Machine-learning estimates, not calculations

bcc Li(100) on a tetragonal Ta2Ni(101) substrate; ML-estimated r2SCAN+rVV10; work of interfacial separation: 2.63 J m⁻²
cubic NiAl(110) on a cubic ScSb(100) substrate; ML-estimated r2SCAN+rVV10; work of interfacial separation: 1.59 J m⁻²